Estimates, from a fitted model

# ML-estimated volume per atom [Å³]; ML-estimated room-temperature thermal conductivity [W/(cm K)]
RuC3S3O12F3: 13.79 0.027
Mg4Ta6N12O: 10.93 0.057
RbV3Si3S2O18: 12.78 0.029
Rb3Fe2Cl9: 26.5 0.011
Sr0.94Al0.486Mn0.324Te1.17O6: 13.35 0.022
TbAgSe2: 24.8 0.009
Ba2N4S11: 22.5 0.019
InGaH5C5BrO2: 13.98 0.017
Sr17Y16Zn8Pt4O57 [I4/m]: 13.62 0.016
Cs3Mo2O6Br3: 25.1 0.009
Cu2H11C5MoO2N: 9.73 0.014
CeMgWO: 17.61 0.040
Cu4Ge4Pb4C4ClO28: 13.91 0.017
O10H8Cl2In: 10.88 0.012
KNbBr6: 32.7 0.0063
LuBAu: 15.74 0.20